Within ML-r2SCAN meta-GGA, Mg3Cu2RhSn3 in P-62m is found to have a dielectric loss factor ε″ at 633 nm wavelength of 21.8.
CaSi2Be in Pnma was studied in ML-r2SCAN meta-GGA, where its dielectric loss factor ε″ at 633 nm wavelength equals 13.7.
Within ML-r2SCAN meta-GGA, Sc2Al2FeGe7 in I-4m2 is found to have a dielectric loss factor ε″ at 633 nm wavelength of 30.9.
Within ML-r2SCAN meta-GGA, Sb4Au2Se in P2/c is found to have a dielectric loss factor ε″ at 633 nm wavelength of 25.0.
intermetallic CaCdAg in Pmmm was studied in ML-r2SCAN meta-GGA, where its dielectric loss factor ε″ at 633 nm wavelength equals 12.3.
YCr3Si2 in C2/m was studied in ML-r2SCAN meta-GGA, where its dielectric loss factor ε″ at 633 nm wavelength equals 20.4.
Within ML-r2SCAN meta-GGA, intermetallic Fe2Ni5 in P4/mmm is found to have a dielectric loss factor ε″ at 633 nm wavelength of 28.3.
Within ML-r2SCAN meta-GGA, Mn4SbAs3 in P-6m2 is found to have a dielectric loss factor ε″ at 633 nm wavelength of 15.2.
Within ML-r2SCAN meta-GGA, intermetallic Au4ZnGa in F-43m is found to have a dielectric loss factor ε″ at 633 nm wavelength of 17.5.
TmMn4P2 (thulium manganese phosphide) in P42/mnm was studied in ML-r2SCAN meta-GGA, where its dielectric loss factor ε″ at 633 nm wavelength equals 18.7.
Th2MnH3 (thorium manganese hydride) in Immm was studied in ML-r2SCAN meta-GGA, where its dielectric loss factor ε″ at 633 nm wavelength equals 19.4.
Within ML-r2SCAN meta-GGA, La7PrAl7Ga23Sn7 in R3 is found to have a dielectric loss factor ε″ at 633 nm wavelength of 30.0.